Hf3AlB8 (P6/mmm, No. 191), (10-10) surface plane by ML-r2SCAN meta-GGA -> adsorption energy of H2O calculated with the r²SCAN functional -1.18 eV